Estimated by a model fitted to DFT

[surrogate r2SCAN+rVV10] tetragonal ZrH₂(101) on hexagonal YB₂(101̄1): separation work = 2.32 J m-2